These calculated values have been blurred a little, so none is exact.

If approximate DFT (r2SCAN) is used for the complex formed by Si incorporated on the Al sublattice and Si incorporated on the Al sublattice (Si_Al–Si_Al) in sapphire (aluminium oxide), the resulting metastable transition level above valence band (+1/0) is about 5.8 eV.
If approximate hybrid DFT (HSE06) is used for the complex formed by La incorporated on the Hf sublattice and La incorporated on the Hf sublattice (La_Hf–La_Hf) in ordered Hf0.5Zr0.5O2 (Pc, no. 7, alloy with ordered site occupancy) (remark: the host may rearrange around La_Hf–La_Hf(0); La_Hf–La_Hf can rearrange into a lower defect), the resulting metastable transition level above valence band (0/-1) is about 1.29 eV.
When Ca on Ga's site next to Li on Ga's site in wurtzite GaN (P63mc) is treated with approximate hybrid DFT (HSE06), the metastable transition level above valence band (-1/-2) is about 0.58 eV.
The approximate DFT (r2SCAN) metastable transition level above valence band (+1/0) for the complex formed by Ca incorporated on the Al sublattice and C incorporated on the N sublattice (Ca_Al–C_N) in w-aluminium nitride is about 0.1 eV.
The value we adopt for the approximate hybrid DFT (HSE06) metastable transition level above valence band (+1/0) of the complex formed by Nb incorporated on the Ti sublattice and Mg incorporated on the Ti sublattice (Nb_Ti–Mg_Ti) in tetragonal strontium titanium oxide (remark: sensitive to the host's soft mode; the perfect host can distort, which the reference lacks; the host may rearrange around Mg_Ti–Nb_Ti(+1)) is about 1.5 eV.
Modelling Mg on Si's site next to interstitial O in beta-Si3N4 (P63/m) (remark: the host may rearrange around Mg_Si–O_i(-4); Mg_Si–O_i(-4) may not be converged; Mg_Si–O_i can rearrange into a lower defect) with approximate hybrid DFT (HSE06), one finds that the metastable transition level above valence band (-3/-4) is about 3.01 eV.
Method: approximate hybrid DFT (HSE06); property: metastable transition level above valence band (0/-1); structure: Ga on Hf's site next to Y on Zr's site in HfZrO4 (Pc, an ordered alloy); value: 1.8 eV.
For the complex formed by F incorporated on the O sublattice and As incorporated on the Si sublattice (F_O–As_Si) in α-quartz silicon dioxide (P3_221, no. 154), we find the approximate DFT (r2SCAN) metastable transition level above valence band (-1/-2) to be about 6.14 eV.
What does approximate DFT (r2SCAN) give for the metastable transition level above valence band (0/-1) of F on O's site next to a vacancy of O in hexagonal La2O3 (P-3m1)? about 4.0 eV.
With approximate hybrid DFT (HSE06), the metastable transition level above valence band (-1/-2) for La on Al's site next to a vacancy of Al in α-Al2O3 (R-3c) (remark: La_Al–v_Al can rearrange into a lower defect) is 2.4 eV.
Within approximate DFT (r2SCAN), the metastable transition level above valence band (+2/+1) for the complex formed by an O vacancy defect and Sb incorporated on the Sn sublattice (Vac_O–Sb_Sn) in rutile stannic oxide comes to 0.03 eV.
Checked the approximate DFT (r2SCAN) metastable transition level above valence band (-1/-2) for the complex formed by La incorporated on the Zr sublattice and Al incorporated on the Zr sublattice (La_Zr–Al_Zr) in monoclinic zirconium oxide (P2_1/c, no. 14) and got 0.8 eV.
